{"formula": "orthorhombic Mg3TeSe2", "sg": "Cmcm, orthorhombic", "case": "at 300 K", "xc": "ML-r2SCAN+rVV10", "phonon thermal conductivity of the isotopically pure crystal [W m⁻¹ K⁻¹]": 2.87}